Machine-learning estimates, not calculations

When Au(001)/B-terminated MoB2(0001) (rhombohedral MoB2 type) is calculated with ML-estimated r2SCAN+rVV10 (remark: this method has passed no lab check, and failed one on pairs that react), the interfacial cleavage energy is 2.4 J/m^2.